Estimates, from a fitted model

Table. ML-estimated elastic constant C12 [gigapascals].
lithium cobalt nitride (Li3Co2N3): 61
Ti1.007S1.8Te0.2: 29.6
lead manganese ruthenium oxide (Pb3MnRu2O9): 71
intermetallic Zr3TaFe8: 101